Q: What does ML-r²SCAN give for Ru$_2$MnSn in Immm?
A: The d ln M/d ln V is 0.70.

Q: What does ML-r²SCAN give for Ba4MgGa2Ni3F24 in P-1?
A: The d ln M/d ln V is 0.07.

Task: estimate the ML-r²SCAN result for LuHfMn8Si7 in Ama2.
Answer: d ln M/d ln V 1.56

Task: estimate the ML-r²SCAN result for Co$_5$Pt$_4$ in I4/mmm.
Answer: d ln M/d ln V 0.42

Q: What does ML-r2SCAN+U give for HgV$_4$Ag$_{10}$ in R3m?
A: The d ln M/d ln V is 1.00.

Q: What does ML-r²SCAN give for Ir$_3$Mn$_2$Rh$_3$ in Immm?
A: The d ln M/d ln V is 1.05.

Q: What does ML-r2SCAN+rVV10 give for MFM-300(V(IV)) (C$_{16}$H$_6$O$_{10}$V$_2$)?
A: The d ln M/d ln V is 0.17.

Task: estimate the ML-r²SCAN result for ZrVPd in I4/mmm.
Answer: d ln M/d ln V 2.98

Task: estimate the ML-r²SCAN result for Ca$_2$RuIn in P3m1.
Answer: d ln M/d ln V 0.66

Task: estimate the ML-r²SCAN result for Co3Cu2Ho in P6/mmm, hexagonal (remark: 4f moments left out).
Answer: d ln M/d ln V 0.76

Task: estimate the ML-r²SCAN result for CuInCr$_4$S$_8$ in P6$_1$.
Answer: d ln M/d ln V 0.43

Q: What does ML-r2SCAN+U give for CaCu2(BO3)2 in I-42m?
A: The d ln M/d ln V is 0.04.

Task: estimate the ML-r²SCAN result for ScFe5Ga4 in P4/mmm.
Answer: d ln M/d ln V 0.81

Q: What does ML-r2SCAN+U give for Sr4CoRe2O12 in R-3m?
A: The d ln M/d ln V is 0.01.

Task: estimate the ML-r²SCAN result for Ac$_2$Hf$_2$VAsO$_{12}$ in P1.
Answer: d ln M/d ln V 0.25

Task: estimate the ML-r²SCAN result for Co3InB in Pm-3m.
Answer: d ln M/d ln V 2.22